Learned estimates of DFT results:

With ML-r2SCAN with HSE06 band edges, we obtain for Ti on Nb's site in KNb3O8 (Cmcm) (in the growth that favours it most) (remark: further charges may be stable) an energy of formation for net charge -1 with the electron chemical potential at the VBM of 2.52 eV.
With ML-r2SCAN with HSE06 band edges, we obtain for Fe on Ti's site in CaTiTe3 (Pnma) (in the growth that favours it most) (remark: further charges may be stable) an energy of formation for net charge -1 with the electron chemical potential at the VBM of 0.88 eV.
With ML-r2SCAN+rVV10 with HSE06 band edges, we obtain for a H interstitial defect (H_{i}) in Ca2BiF (P21/c) (defect formation energy minimized over growth conditions) (remark: further charges may be stable) an energy of formation for net charge -1 with the electron chemical potential at the VBM of 1.69 eV.
With ML-r2SCAN with HSE06 band edges, we obtain for As on In's site in InAl2As3 (Cc) (in the growth that favours it most) (remark: further charges may be stable) an energy of formation for net charge -1 with the electron chemical potential at the VBM of 3.60 eV.
With ML-r2SCAN+rVV10 with HSE06 band edges, we obtain for a substitutional Ca impurity at the In site (Ca_{In}) in ordered In0.5Al0.5Sb (R3m) (defect formation energy minimized over growth conditions) (remark: further charges may be stable) an energy of formation for net charge -1 with the electron chemical potential at the VBM of 1.96 eV.
Calculations on Si on the Be site (Si_{Be}) in Ag2BeSiTe4 (I-4) (defect formation energy minimized over growth conditions) with ML-r2SCAN with HSE06 band edges (remark: further charges may be stable) yield an energy of formation for net charge -1 with the electron chemical potential at the VBM of 2.98 eV.
With ML-r2SCAN+rVV10 with HSE06 band edges, we obtain for a substitutional Br impurity at the Se site (Br_{Se}) in AgInSeS (Cc) (defect formation energy minimized over growth conditions) (remark: further charges may be stable) an energy of formation for net charge -1 with the electron chemical potential at the VBM of 2.93 eV.
With ML-r2SCAN with HSE06 band edges, we obtain for a substitutional Al impurity at the Ge site (Al_{Ge}) in Ba4Hg2GeO8 (Pnma) (defect formation energy minimized over growth conditions) (remark: further charges may be stable) an energy of formation for net charge -1 with the electron chemical potential at the VBM of 1.73 eV.